These calculated values have been blurred a little, so none is exact

Task: estimate the approximate HSE06 result for Hf-site Ta neighboring a Hf monovacancy in monoclinic HfZrO4 [Pc] (ordered mixed crystal) (remark: the host may rearrange around Ta_Hf–v_Hf(0)).
Answer: (0/-1) acceptor level above the valence band 1.68 eV

Q: What does approximate HSE06 give for O-site N neighboring Hf-site Y in m-HfO2 (remark: the host may rearrange around N_O–Y_Hf(+2))?
A: The (+3/+2) triple donor level above the valence band is 1.69 eV.

Task: estimate the approximate HSE06 result for Be on B's site in h-BN [P63/mmc].
Answer: (0/-1) acceptor level above the valence band 0.83 eV

Q: What does approximate HSE06 give for Al on Y's site in cubic Y2O3 [Ia-3]?
A: The (+1/0) donor level above the valence band is 1.63 eV.

Q: What does approximate HSE06 give for interstitial H next to interstitial H in ZrSiO4 [I41/amd]?
A: The (0/-2) transition level above the valence band is 5.88 eV.

Q: What does approximate HSE06 give for Mo on W's site next to a vacancy of Se in 2H-WSe2 [P63/mmc]?
A: The (0/-1) acceptor level above the valence band is 0.94 eV.

Q: What does approximate HSE06 give for Zr-site Ge neighboring the O self-interstitial in monoclinic ZrO2 [P21/c]?
A: The (+2/+1) double donor level above the valence band is 0.56 eV.

Task: estimate the approximate HSE06 result for S-site C neighboring a S monovacancy in 2H-WS2 [P63/mmc].
Answer: (0/-1) acceptor level above the valence band 1.14 eV

Q: What does approximate HSE06 give for As on Si's site next to interstitial H in α-quartz SiO2 [P3221]?
A: The (0/-2) transition level above the valence band is 6.7 eV.

Task: estimate the approximate HSE06 result for Zn-site Cu neighboring a Zn monovacancy in ZnO.
Answer: (+1/0) donor level above the valence band -0.07 eV

Q: What does approximate HSE06 give for a substitutional Sn impurity neighboring the Si self-interstitial in Si?
A: The (0/-1) acceptor level above the valence band is 0.88 eV.

Task: estimate the approximate HSE06 result for F on C's site next to vanadium (V, which isn't a vacancy) on Si's site in 4H-SiC [P63mc].
Answer: (+3/+2) triple donor level above the valence band 0.78 eV

Task: estimate the approximate HSE06 result for O on F's site next to O on F's site in CaF2 [Fm-3m].
Answer: (+2/+1) double donor level above the valence band 2.73 eV

Task: estimate the approximate HSE06 result for Ga-site Zn neighboring a Ga monovacancy in GaAs (remark: Zn_Ga–v_Ga can rearrange into a lower defect).
Answer: (-3/-4) transition level above the valence band 1.34 eV

Q: What does approximate HSE06 give for N-site C neighboring an O monovacancy in orthorhombic Si2N2O [Cmc21] (remark: at or just beyond a band edge in HSE06)?
A: The (-2/-3) triple acceptor level above the valence band is 6.6 eV.

Q: What does approximate HSE06 give for Al-site Ca neighboring O-site N in corundum (Al2O3)?
A: The (0/-1) acceptor level above the valence band is 2 eV.

Q: What does approximate HSE06 give for In-site Al neighboring In-site Si in bixbyite In2O3 (remark: the host may rearrange around Al_In–Si_In(+3))?
A: The (+3/+2) triple donor level above the valence band is 0.52 eV.

Task: estimate the approximate HSE06 result for Ga-site B neighboring Ga-site C in GaN.
Answer: (+2/+1) double donor level above the valence band 0.46 eV

Q: What does approximate HSE06 give for Si-site Ge neighboring Si-site Ti in beta-Si3N4 [P63/m] (remark: Ge_Si–Ti_Si(-3) has rearranged away from the named sites; some electrons of Ge_Si–Ti_Si(-3) may be the host's own)?
A: The (-1/-3) transition level above the valence band is 5.24 eV.

Task: estimate the approximate HSE06 result for a vacancy of Zn next to a vacancy of Zn in ZnTe [F-43m] (remark: v_Zn–v_Zn can rearrange into a lower defect).
Answer: (-3/-4) transition level above the valence band 1.89 eV

Q: What does approximate HSE06 give for O-site F neighboring Ti-site Nb in rutile TiO2 [P42/mnm] (remark: sensitive to the host's soft mode)?
A: The (+1/0) donor level above the valence band is 3.22 eV.

Task: estimate the approximate HSE06 result for a P-on-In antisite defect neighboring a P-on-In antisite defect in InP.
Answer: (+2/0) transition level above the valence band 0.92 eV

Q: What does approximate HSE06 give for Al-site Zr neighboring Al-site Zr in AlN?
A: The (-1/-2) double acceptor level above the valence band is 5.41 eV.

Task: estimate the approximate HSE06 result for a La monovacancy neighboring H at an interstitial site in hexagonal La2O3 [P-3m1].
Answer: (-2/-4) transition level above the valence band 4.27 eV